Surrogate-model predictions

monoclinic HfO2, Si substituting for Hf and an extra Be atom between lattice sites side by side by surrogate HSE06 → binding energy in the neutral charge state 2.04 eV
4H-SiC in P63mc, Mg at a site normally held by Si next to the In_C substitutional defect by ML-predicted HSE06 → binding energy (positive if they attract) (In_C(+2) + Mg_Si(0) → In_C–Mg_Si(+2)) 2.61 eV
β-Ga2O3, Cd on Ga's site next to Hf on Ga's site by surrogate HSE06 → binding energy (positive if they attract) (Cd_Ga(0) + Hf_Ga(+1) → Cd_Ga–Hf_Ga(+1)) 0.18 eV
θ-Al2O3, complex of Li on the Al site and Si on the O site by ML-estimated HSE06 → binding energy (positive if they attract) (Li_Al(-2) + Si_O(-1) → Li_Al–Si_O(-3)) -0.93 eV